Machine-learning estimates, not calculations

compound & method & remark & result \\
\hline
P-6m2 WN(10-10) on I41/amd BaCu2O2(100) & ML-predicted r2SCAN+rVV10 & this method failed a lab check: work of separation & ideal work of separation (W_sep) 0.95 J/m^2 \\
Cu(111) on Y2Si2O7(110) (thortveitite structure) & ML-predicted r2SCAN+rVV10 & this method failed a lab check: a work of adhesion's change between two substrates & separation work 0.96 J/m^2 \\
hexagonal C(0001) deposited on AgBr(100) & ML-predicted r2SCAN+rVV10 & this method failed a lab check: work of separation & ideal work of separation (W_sep) 0.33 J/m^2 \\
HoMg(100) deposited on cubic TaN(100) & ML-predicted r2SCAN+rVV10 & - & ideal work of separation (W_sep) 2.45 J/m^2 \\
Fm-3m Pd(110) on Im-3m Na(110) & ML-predicted r2SCAN+rVV10 & - & ideal work of separation (W_sep) 1.91 J/m^2 \\
Pd3Te2(021) deposited on Ti(10-11) & ML-predicted r2SCAN+rVV10 & - & ideal work of separation (W_sep) 3.71 J/m^2 \\
6H SiC(0001)B deposited on MgCl2(0001) & ML-predicted r2SCAN+rVV10 & - & ideal work of separation (W_sep) 0.25 J/m^2 \\
P3121 Se(10-10) on Cmcm Ca3VN3(010) & ML-predicted r2SCAN+rVV10 & - & ideal work of separation (W_sep) 0.83 J/m^2 \\